Approximate values from a learned model for known or invented materials (not first-principles results)

| Compound | Method | Remark | Result |
|---|---|---|---|
| ML WS2/B0.7Al0.3O1.09N0.27 interface | ML-r²SCAN with hybrid band edges | a learned potential made the glass; this method failed a lab check | barrier height for electrons going from WS2 to B0.7Al0.3O1.09N0.27 2.52 eV |
| Ge/Be0.9Hf0.1O1.1 interface | ML-r²SCAN with hybrid band edges | a learned potential made the glass; this method failed a lab check | barrier height for electrons going from Ge to Be0.9Hf0.1O1.1 3.78 eV |
| amorphous Mg0.6Ti0.4O1.4 on 4H-SiC | ML-r²SCAN with hybrid band edges | a learned potential made the glass; this method failed a lab check | barrier height for electrons going from 4H-SiC to Mg0.6Ti0.4O1.4 -0.03 eV |
| ML MoTe2/Mg0.8Nb0.2S1.11N0.12 interface | ML-r²SCAN with hybrid band edges | a learned potential made the glass; this method failed a lab check | barrier height for electrons going from MoTe2 to Mg0.8Nb0.2S1.11N0.12 1.27 eV |
| Si/Si0.8Ga0.2O1.16N0.5 interface | ML-r²SCAN with hybrid band edges | a learned potential made the glass; this method failed a lab check | barrier height for electrons going from Si to Si0.8Ga0.2O1.16N0.5 1.83 eV |
| 4H-SiC/InN0.14O1.29 interface | ML-r²SCAN with hybrid band edges | a learned potential made the glass; this method failed a lab check | barrier height for electrons going from 4H-SiC to In1O1.29N0.14 -1.85 eV |
| GaN/Pr0.9Hf0.1O1.55 interface | ML-r²SCAN with hybrid band edges | a learned potential made the glass; this method failed a lab check; 4f levels left out | barrier height for electrons going from GaN to Pr0.9Hf0.1O1.55 1.51 eV |
| GaN/Hf0.6Al0.4O1.54N0.17 interface | ML-r²SCAN with hybrid band edges | a learned potential made the glass; this method failed a lab check | barrier height for electrons going from GaN to Hf0.6Al0.4O1.54N0.17 1.89 eV |
| 4H-SiC/Si0.4Sn0.6O2 interface | ML-r²SCAN with hybrid band edges | a learned potential made the glass; this method failed a lab check | barrier height for electrons going from 4H-SiC to Sn0.6Si0.4O2 -0.93 eV |
| ML WS2/AlN0.27O1.09 interface | ML-r²SCAN with hybrid band edges | a learned potential made the glass; this method failed a lab check | barrier height for electrons going from WS2 to Al1O1.09N0.27 1.63 eV |
| amorphous AlNbO4 on 4H-SiC | ML-r²SCAN with hybrid band edges | a learned potential made the glass; this method failed a lab check | barrier height for electrons going from 4H-SiC to AlNbO4 0.04 eV |
| 3C-SiC/Ba0.7Ga0.3O1.15 interface | ML-r²SCAN with hybrid band edges | a learned potential made the glass; this method failed a lab check | barrier height for electrons going from 3C-SiC to Ba0.7Ga0.3O1.15 1.92 eV |